These notes report only estimates from a machine-learned model of what the named methods would give, not calculations or measurements. Some random noise has been added.

Within the ML-predicted HSE06 approximation, the neutral-pair binding energy (positive when the pair is more stable than its separate neutral parts) for the F interstitial paired with a single Co atom replacing Ge at nearest-neighbour distance in Ge takes the value about 1.25 eV.
The pair binding energy (neutral charge states, negative if unbound) obtained with ML-predicted HSE06 for the nearest-neighbour pair of a single W atom replacing Ge and substitutional Mo on the Ge site in rutile GeO2 is 1.6 eV.
If you need the defect-pair binding energy (all species neutral, positive for attraction) for a complex of an added Hf atom on top of the layer and O at a site normally held by Se at nearest-neighbour separation in monolayer MoSe2, ML-predicted HSE06 gives 1.2 eV.
With ML-predicted r2SCAN+rVV10, the relaxed work of separation (cost per unit area of detaching the film, with the impurity on the more favourable face) for the Pt(111)/ReO3(110) (rhenium trioxide structure) junction incorporating a sheet density of 6.3e14 O atoms per cm² (remark: this method has passed no lab check, and failed one on pairs that react) is 0.6 J/m2.
We report the ML-predicted r2SCAN segregation energy (negative when the best interface site is more stable than a site inside the semiconductor) for an extra W atom between lattice sites at the interface between Ta5Si3 and Si(111) (remark: an idealized interface) as about -2.8 eV.
